Neither calculated nor measured, every value below is a machine-learned model's estimate of what the named method would find. Some random noise has been added.

The ML-r2SCAN+rVV10 interfacial work of separation (both surfaces relaxed, impurity retained by the one that binds it more strongly) for La-terminated La₂SiO₅(010) coated with Pt(111), with an amount of H equivalent to 1/3 ML at the boundary (remark: this method failed a lab check: a work of adhesion's change between two substrates) is about 1.1 J m-2.
Checked the ML-r2SCAN+rVV10 work of separation after relaxation for Ir(111) in contact with O-terminated PtCoO₂(0001) across an interface containing B at 10.4 atoms per nm² (remark: this method has passed no lab check, and failed one on pairs that react) and got 4.64 J m-2.
For Au(111) bonded to SnO₂(110) with H at 0.25 monolayer coverage in between (remark: this method failed a lab check: a work of adhesion's change between two substrates), ML-r2SCAN+rVV10 gives the relaxed work of separation (impurity left on the energetically preferred surface) as 0.4 J m-2.
We report the ML-r2SCAN meta-GGA work of adhesion (energy per area to part the interface into relaxed surfaces, leaving the impurity where the energy is lower) for La₂SiO₅(100) covered first with 3.8 S atoms per square nanometre and then with Pt(001) (remark: not checked against measurements) as 0.19 J m-2.
The ML-r2SCAN+rVV10 functional places the relaxed work of separation (cost per unit area of detaching the film, with the impurity on the more favourable face) for the Mo(110)-on-N-terminated Ta₂N(11-21) interface carrying 8.8e14 C atoms per square centimetre (remark: this method has passed no lab check, and failed one on pairs that react) at 3.5 J m-2.
Using ML-r2SCAN+rVV10, we find that the interfacial work of separation for the Sn(100)/Al-terminated V₂AlC(0001) boundary decorated with Mg impurities at 1.0e15 cm⁻² (remark: this method has passed no lab check, and failed one on pairs that react) is 1.61 J m-2.
Modelling the interface between Ta(110) and GaN(10-10) containing an amount of Mg equivalent to 1/4 ML (remark: this method failed its lab check) with ML-r2SCAN+rVV10, one finds that the relaxed separation energy per unit area is about 2.5 J m-2.
Result for the Pd(111)/PdCoO₂(01-12) junction incorporating 0.19 ML of S (remark: this method has passed no lab check, and failed one on pairs that react), ML-r2SCAN+rVV10 level, relaxed interfacial work of separation: 1.5 J m-2.
The ML-r2SCAN+rVV10 value of the work of separation (relaxed separated slabs minus the joined interface, per unit area, with the impurity on its preferred side) for Tl(0001) bonded to α-cristobalite-type SiO₂(001) with 6.7 atoms/nm² of B in between (remark: this method failed a lab check: a work of adhesion's change between two substrates) is about 0.6 J m-2.
If ML-r2SCAN meta-GGA is used for a film of Rh(111) on PdCoO₂(01-12) with O at a dose of 4.4e14 cm^-2 at the interface (remark: not checked against measurements), the resulting work of separation after relaxation is about 1.2 J m-2.
In the case of Pd(111) in contact with PdCoO₂(01-12) across an interface containing a sheet density of 7.7e14 N atoms per cm² (remark: this method has passed no lab check, and failed one on pairs that react), the work of separation (relaxed, with the impurity staying on whichever surface gives the lower energy) from ML-r2SCAN+rVV10 is 0.76 J m-2.
If ML-r2SCAN meta-GGA is used for a film of Tl(0001) on B-terminated TaB₂(0001) with 12.1 Cl atoms per square nanometre at the interface (remark: not checked against measurements), the resulting film-substrate work of separation (including relaxation, with the impurity remaining on the surface where it is more stable) is about 0.16 J m-2.
Modelling Hf(0001) bonded to Hf-terminated HfB₂(0001) with 10.1 atoms/nm² of B in between (remark: not checked against measurements) with ML-r2SCAN meta-GGA, one finds that the work of separation after relaxation is about 5.2 J m-2.
Our ML-r2SCAN meta-GGA estimate of the relaxed work of separation (cost per unit area of detaching the film, with the impurity on the more favourable face) for NiAl(110) bonded to YF₃(010) with C at 7.2 atoms per nm² in between (remark: not checked against measurements) is about 0.5 J m-2.
Q: What is the ML-r2SCAN meta-GGA interfacial work of separation (both surfaces relaxed, impurity retained by the one that binds it more strongly) for an overlayer of CoAl(110) on ZrSi(111) with H at 10.0 atoms per nm² at the buried interface (remark: not checked against measurements)? A: about 1.75 J m-2.
The ML-r2SCAN+rVV10 number for the work of separation after relaxation of the Au(001)/NaCl(110) junction incorporating 9.9 atoms of Cl per square nanometre (remark: this method failed a lab check: a work of adhesion's change between two substrates) is about 0.5 J m-2.
Method: ML-r2SCAN meta-GGA; property: interfacial work of separation (both surfaces relaxed, impurity retained by the one that binds it more strongly); structure: Cu(001)/Al-terminated V₂AlC(0001) with 1.2e15 atoms/cm² of Al between film and substrate (remark: not checked against measurements); value: 2.08 J m-2.
Applied to a film of Ni(111) on TaN-terminated ε-TaN-type TaN(11-21) with O at an areal density of 11.4 nm^-2 at the interface (remark: this method has passed no lab check, and failed one on pairs that react), ML-r2SCAN+rVV10 gives the work of separation after relaxation as about 1.2 J m-2.
